Surrogate-model predictions

- Im-3m Fe(111) on R-3c Al2O3(0001): ML-r2SCAN+rVV10 (remark: this method failed a lab check: work of separation) work of separation 1.56 J/m²
- Y₂C₃(110) (I4̄3d)/Sr₃SiO(001) (Pnma): ML-r2SCAN+rVV10 (remark: this method failed a lab check: work of separation) work of separation 1.97 J/m²
- Tl₂PtCl₆(110) (Fm3̄m)/SnO₂(110) (P4₂/mnm): ML-r2SCAN+rVV10 work of separation 0.47 J/m²
- BaMoO₃(111) (Pm3̄m)/Hf₃AlN(001) (Cmcm): ML-r2SCAN+rVV10 work of separation 2.66 J/m²
- V₈N(100) (P4₂/mnm)/DyNiSb(100) (F4̄3m): ML-r2SCAN+rVV10 (remark: this method failed a lab check: work of separation) work of separation 3.31 J/m²
- Nb₃S₄(112̄0) (P6₃/m)/Zr₂InN(0001) (P6₃/mmc): ML-r2SCAN+rVV10 work of separation 2.82 J/m²
- W(100) (Im3̄m)/Ta₃Al₂C(100) (P4₁32): ML-r2SCAN+rVV10 work of separation 6.27 J/m²
- SrCaSn(100) (Pnma)/Ba₂HfS₄(001) (I4/mmm): ML-r2SCAN+rVV10 work of separation 0.98 J/m²
- GaAs(111)A (F4̄3m)/CeO₂(111) (Fm3̄m): ML-r2SCAN+rVV10 work of separation 1.45 J/m²
- LiF(100) (Fm3̄m)/AlInN₂(010) (Pmc2₁) [wurtzite (10-10)]: ML-r2SCAN+rVV10 work of separation 0.8 J/m²
- VIr₃(110) (Pm3̄m)/ErMg(111) (Pm3̄m): ML-r2SCAN+rVV10 work of separation 4.44 J/m²
- I-43d Y2C3(100) on I-42m Cu2CdGeSe4(001): ML-r2SCAN+rVV10 (remark: this method failed a lab check: work of separation) work of separation 2.19 J/m²
- Fm-3m MgSe(100) on Fd-3m Ge(110): ML-r2SCAN+rVV10 work of separation 0.63 J/m²
- InP(100) (F4̄3m)/BaZnO₂(011̄2) (P3₁21): ML-r2SCAN+rVV10 work of separation 1.24 J/m²
- YB₆(110) (Pm3̄m)/AgGaS₂(101) (I4̄2d): ML-r2SCAN+rVV10 (remark: this method failed a lab check: work of separation) work of separation 1.36 J/m²
- ZrIr₃(100) (Pm3̄m)/TiTe₂(0001) (P3̄m1): ML-r2SCAN+rVV10 work of separation 1.9 J/m²